Learned estimates of DFT results for known or invented materials:

[ML-r²SCAN] Al4CuS3 in R-3m, (01-18) surface: work function = 4.19 eV
[ML-r²SCAN] Ir6Sc2P in #225, (110) face: work function = 4.52 eV